Properties predicted by machine learning for real and hypothetical materials (not first-principles results):

ML-r2SCAN+rVV10 run on Mg(101̄0)/SnSe₂ monolayer junction finished: energy per unit area to separate the interface into unrelaxed slabs = 5.9 J m-2
ML-r2SCAN+rVV10 run on Cu₃Au(111)/MoS₂ monolayer junction finished: energy per unit area to separate the interface into unrelaxed slabs = 0.8 J m-2
ML-r2SCAN+rVV10 run on Rh(110)/WSi₂N₄ monolayer junction finished: energy per unit area to separate the interface into unrelaxed slabs = 0.8 J m-2
ML-r2SCAN+rVV10 run on ZrSiS/TiS₃ monolayer junction finished: energy per unit area to separate the interface into unrelaxed slabs = 0.3 J m-2
ML-r2SCAN+rVV10 run on NbS₂/PdSe₂ monolayer junction finished: energy per unit area to separate the interface into unrelaxed slabs = 0.3 J m-2
ML-r2SCAN+rVV10 run on PdBi₂/BiOI monolayer junction finished: energy per unit area to separate the interface into unrelaxed slabs = 0.3 J m-2
ML-r2SCAN+rVV10 run on Ru(101̄1)/PbI₂ monolayer junction finished: energy per unit area to separate the interface into unrelaxed slabs = 1.1 J m-2
ML-r2SCAN+rVV10 run on Au(100)/α-In₂Se₃ monolayer (tetrahedral In down) junction finished: energy per unit area to separate the interface into unrelaxed slabs = 0.6 J m-2
ML-r2SCAN+rVV10 run on Ag(100)/GaTe monolayer junction finished: energy per unit area to separate the interface into unrelaxed slabs = 0.6 J m-2
ML-r2SCAN+rVV10 run on NbN(100)/TiS₃ monolayer junction finished: energy per unit area to separate the interface into unrelaxed slabs = 2.4 J m-2
ML-r2SCAN+rVV10 run on HfN(100)/MoSSe monolayer (S side down) junction finished: energy per unit area to separate the interface into unrelaxed slabs = 1.7 J m-2
ML-r2SCAN+rVV10 run on Ga(010)/PdS₂ monolayer junction finished: energy per unit area to separate the interface into unrelaxed slabs = 1.3 J m-2